Estimated by a model fitted to DFT

Pm-3m ScPt(110) on R-3m RbHoO2(0001) by ML-estimated r²SCAN+rVV10 (remark: this method failed a lab check: work of separation) -> work of separation 0.35 J/m²
film of Sr (111) on Sc-ended ScB2 (11−21) (aluminium diboride structure) by ML-estimated r²SCAN+rVV10 (remark: this method has passed no lab check, and failed one on pairs that react) -> work of separation 1.13 J/m²
tetragonal TiAl3 (001)/orthorhombic Ca2Ga2O5 (110) stack by ML-estimated r²SCAN+rVV10 (remark: this method failed a lab check: work of separation) -> work of separation 1.45 J/m²
hexagonal Ti (0001)/TaN (10-10) (P-62m) stack by ML-estimated r²SCAN+rVV10 -> work of separation 6.48 J/m²
fcc Cu (110)/rhombohedral RbHoSe2 (10-14) stack by ML-estimated r²SCAN+rVV10 (remark: this method failed a lab check: work of separation) -> work of separation 1.07 J/m²
B2 VTc (100)/cubic CoAl (110) stack by ML-estimated r²SCAN+rVV10 -> work of separation 4.23 J/m²
F-43m GaAs(111)B on P-3m1 MgO2H2(0001) by ML-estimated r²SCAN+rVV10 -> work of separation 0.52 J/m²
hcp Os (0001)/orthorhombic PtSi (011) stack by ML-estimated r²SCAN+rVV10 -> work of separation 3.64 J/m²